Values estimated by a neural network for real and hypothetical materials:

Task: estimate the ML-DFT (r2SCAN) result for calcium iron oxide (CaFe₂O₄) in No. 33.
Answer: lattice vibrational free energy at 1000 K -225 meV/atom

Task: estimate the ML-DFT (r2SCAN) result for sodium manganese sulfide (Na₆MnS₄) in No. 186.
Answer: lattice vibrational free energy at 1000 K -384 meV/atom

Q: What does ML-DFT (r2SCAN) give for strontium calcium sulfide (SrCa₂S₃) in No. 71?
A: The lattice vibrational free energy at 1000 K is -357 meV/atom.

Task: estimate the ML-DFT (r2SCAN) result for strontium yttrium sulfide (SrY₄S₇) in No. 15.
Answer: lattice vibrational free energy at 1000 K -368 meV/atom

Task: estimate the ML-r²SCAN+U result for magnesium chromium tungsten oxide (Mg₂CrWO₆) in No. 1.
Answer: lattice vibrational free energy at 1000 K -174 meV/atom

Task: estimate the ML-DFT (r2SCAN) result for calcium lutetium oxide (CaLu₂O₄) in No. 63.
Answer: lattice vibrational free energy at 1000 K -261 meV/atom

Q: What does ML-r²SCAN+rVV10 give for BaCdMnTe3 in Cmcm?
A: The lattice vibrational free energy at 1000 K is -545 meV/atom.

Q: What does ML-r²SCAN+rVV10 give for Sr₇Sn₄Ge₃Te₃S₆ in No. 12?
A: The lattice vibrational free energy at 1000 K is -458 meV/atom.

Task: estimate the ML-DFT (r2SCAN) result for calcium mercury oxide (CaHg₂O₃) in No. 2.
Answer: lattice vibrational free energy at 1000 K -341 meV/atom

Q: What does ML-DFT (r2SCAN) give for lithium bismuth oxide (Li₃BiO₃) in No. 217?
A: The lattice vibrational free energy at 1000 K is -217 meV/atom.

Task: estimate the ML-r²SCAN+rVV10 result for C₁₂H₁₀N₆ in No. 2.
Answer: lattice vibrational free energy at 1000 K 44 meV/atom

Task: estimate the ML-r²SCAN+rVV10 result for ZnTeS4 in P2/m.
Answer: lattice vibrational free energy at 1000 K -375 meV/atom

Q: What does ML-DFT (r2SCAN) give for Y₄Mn₂ZnGa₄Sb₄S₉ in No. 148?
A: The lattice vibrational free energy at 1000 K is -411 meV/atom.

Q: What does ML-r²SCAN+U give for Mg₂CrSbF₁₀ in No. 12?
A: The lattice vibrational free energy at 1000 K is -272 meV/atom.

Q: What does ML-r²SCAN+rVV10 give for CdSb₂Se₄ in No. 12?
A: The lattice vibrational free energy at 1000 K is -506 meV/atom.

Task: estimate the ML-r²SCAN+rVV10 result for Mg3HgS4 in P-43m.
Answer: lattice vibrational free energy at 1000 K -343 meV/atom